Output of a DFT surrogate for known or invented materials (not first-principles results)

Within ML-r2SCAN on a learned potential's paths, Ca vacancy migration in CaTiN₂ (space group Pna2₁, orthorhombic) (ion charge: 2, path: the easiest) is found to have a migration energy of 1.08 eV.
Within ML-r2SCAN, KSr₄(BO₃)₃ (space group Ama2, orthorhombic) (remark: without LO-TO splitting) is found to have a highest Γ-point phonon frequency of 1297 cm-1.
Within ML-r2SCAN, ZnAl2O4 (space group Fd-3m) (temperature: 300) is found to have an average LTC at 300 K excluding isotope scattering, from r2SCAN Boltzmann transport calculations of 30.9 W m⁻¹ K⁻¹.
InCuPtAu₄ (space group P3, trigonal) was studied in ML-r2SCAN, where its E_f equals -0.13 eV atom⁻¹.
a Si₂CN₄(100)/PbF₂(111) junction was studied in ML-r2SCAN+rVV10 with HSE06 band edges, where its valence band offset (film relative to the substrate) equals 0.86 eV.
Within ML-r2SCAN+rVV10, Eu₃PdSe₈Cl₈ (space group Pm, monoclinic) is found to have a predicted energy gap of 0.00 eV.
Cs₆NaAsAu₃Br₇ (space group P2₁/m, monoclinic) was studied in ML-r2SCAN+rVV10, where its rigidity modulus equals 5.7 GPa.
PdO2 (space group P42/m) was studied in ML-r2SCAN+U, where its valence-band hole effective mass equals 3.8 m_e.
Within ML-DD-RSH-CAM, a Ga substitutional on Ge (Ga_Ge) in GeS₂ (space group P2₁/c, monoclinic) (remark: further charges may be stable) is found to have a (0/-1) level relative to the valence band maximum of 1.25 eV.
Within ML-r2SCAN, InSbO₂ (space group P6₃/mmc, hexagonal) is found to have a rigidity modulus of 45.9 GPa.
Within ML-r2SCAN and HSE06, Gd₂Y₃Sc₂₇O₄₈ (space group R3̄, rhombohedral) is found to have an ε_∞ of 3.92.
Within ML-vdW-DF-cx, MgAu₂(SO₄)₄ (space group Fdd2, orthorhombic) is found to have a predicted energy gap of 1.80 eV.